ML-r²SCAN+rVV10 predicts that the (013) surface of AsPS4 (P-1) has a surface energy σ of 0.15 J m-2.

ML-r²SCAN predicts that the (111) surface of LiNbIn2O5 (P-1) has a surface energy σ of 0.66 J m-2.

ML-r²SCAN gives a (013)-oriented Ta₄Sc surface (#74) a surface energy σ of 2.21 J m-2.

ML-r²SCAN gives the (103) surface of Th2CdN2Se2 (P42/nmc) a surface energy σ of 0.86 J m-2.

ML-r²SCAN+rVV10 gives a (100)-oriented Pd₅Te₄ surface (#5) a surface energy σ of 0.62 J m-2.

ML-r²SCAN predicts that a (201)-oriented Ti₂MgN₃ surface (#62) has a surface energy σ of 1.37 J m-2.

ML-r²SCAN predicts that a (331)-oriented CuZnH₄ surface (#225) has a surface energy σ of 0.23 J m-2.

ML-r²SCAN gives the (311) surface of CuCd (Fd-3m) a surface energy σ of 1.06 J m-2.

ML-r²SCAN predicts that a (011̄3)-oriented Ti₂₀B₄Pt₆N₁₅ surface (#164) has a surface energy σ of 1.80 J m-2.

ML-r²SCAN gives a (102)-oriented AlZr₅Sb₂ surface (#116) a surface energy σ of 1.60 J m-2.

ML-r²SCAN predicts that the (100) surface of La2CuTeRhO8 (P21/c) has a surface energy σ of 0.76 J m-2.

ML-r²SCAN predicts that a (001)-oriented Y₂RhO₂Se₂Br surface (#107) has a surface energy σ of 0.22 J m-2.